Estimates, from a fitted model

For each compound: ML-estimated enthalpy of formation from the elements [eV per atom]; ML-estimated Debye temperature Θ_D [K]; ML-estimated volume per atom [Å³/atom]; ML-estimated total thermal conductivity [W/m·K]
Cs3Bi2SbBr3Cl9 -1.4 130 34.0 0.25
Li5Ge -0.29 410 16.19 9
Zn2.03HfAl0.97 -0.40 370 16.36 51
B12Ni -0.10 1100 7.22 58
CoO6 (Cmcm) -0.30 290 13.56 3.4
FeAs0.2275N0.6825 -0.22 480 10.19 6.0
InErO3 -2.9 410 13.82 10
dicobalt trioxide -1.3 620 8.95 17
RbSb4 -0.21 140 37.4 1.0
Bi2Se1.79Te1.21 -0.23 170 30.7 1.0
KGe5 -0.10 270 23.7 9
Rb2SnI3.5Br2.5 -1.2 110 39.5 0.44
K(AgAu)2 -0.13 180 21.5 68
ErEu -0.04 130 40.0 6.4
Rh2RuGa (Fm-3m) -0.35 340 13.70 27
InSiPO6 -2.6 520 11.76 5.6
YbPdBr2Cl3 -1.5 140 27.9 1.1
AsI5 -0.06 100 41.5 0.64
Be0.05Zn0.95O -1.9 440 11.81 18
Bi2La8O15 -3.2 330 17.15 1.6
C4Br2O3 -0.22 170 18.24 3.4
AgAl(SeO4)2 -1.3 350 12.97 1.9
Cl0.0025H0.0475CdP2 -0.18 290 22.9 3.0
Zn2Ni5 -0.18 400 11.62 54